Task: estimate the ML-r2SCAN and r2SCAN+rVV10 result for Hg2 Mg2 Sb6 Sr5 [P-3m1].
Answer: low-frequency dielectric constant 19.3

Q: What does ML-r2SCAN+rVV10 give for the Ag1 Cl3 Cs2 (001) surface [Pnma]?
A: The surface formation energy is 0.27 J/m^2.